Estimates, from a fitted model

For each compound: ML-estimated E_g [electron-volts]; ML-estimated bulk modulus [GPa]
K$_{2}$PdCl$_{4}$I$_{2}$: 1.54, 16
Sr$_{2}$SnS$_{0.8}$Se$_{3.2}$: 2.00, 35
Zn$_{2}$RuSO$_{7}$: 2.53, 80
tetragonal CsCu$_{2}$S$_{4}$Tl$_{2}$ [P4$_{2}$/mcm, #132]: 1.21, 29
CuPS$_{2}$: 2.02, 52
monoclinic Hf$_{0.75}$Ge$_{2.25}$N$_{2}$O$_{3}$ [Cm, #8]: 4.05, 120
BaCuAg2GeS5: 2.07, 52
BaS$_{6}$: 2.62, 18
Ga$_{0.94}$In$_{0.06}$As$_{0.113}$Sb$_{0.887}$: 0.63, 58
La$_{2}$CaIrO$_{6}$: 0.72, 140
CsRhO$_{2}$: 1.68, 41
Hg$_{0.92}$Cd$_{0.08}$Cr$_{2}$Se$_{4}$: 0.74, 77
Ga$_{0.9}$Al$_{0.1}$P: 2.28, 90
KO$_{0.3}$S$_{0.7}$N: 3.03, 17
Ag$_{4}$SnSe$_{4}$: 1.06, 36
Co3I2O10PdSr: 2.04, 67
monoclinic Ag$_{5}$BiSe$_{4}$ [P2$_{1}$/m, #11]: 0.64, 49
CaMgNiN$_{2}$: 1.14, 90
Na2Zn0.8Cd0.2SnS4: 2.61, 31
monoclinic Ba$_{1.95}$Sr$_{0.05}$O$_{3}$ [P2$_{1}$/c, #14]: 3.45, 69
orthorhombic Rb$_{2}$Ge$_{3}$MgS$_{8}$ [P2$_{1}$2$_{1}$2$_{1}$, #19]: 3.06, 22
Sb$_{8}$Br$_{2}$O$_{11}$: 2.86, 29
La$_{2}$Si$_{3}$O$_{9}$: 6.74, 80
KCa$_{2}$SbO$_{5}$: 4.25, 90
BaLi$_{1.4}$Na$_{0.6}$GeSe$_{4}$: 2.52, 33
LuP2NO5: 6.37, 100
CsAl$_{3}$Se$_{5}$: 3.51, 19
RuSe$_{0.08}$O$_{1.92}$: 0.65, 270
Ca$_{2}$ZnCu$_{2}$I$_{2}$O$_{2}$: 2.94, 45
EuCa2NbO6: 3.25, 140
Tl$_{3}$BiSe$_{3}$: 0.95, 21
Ba0.25Ca0.75F2: 10.87, 72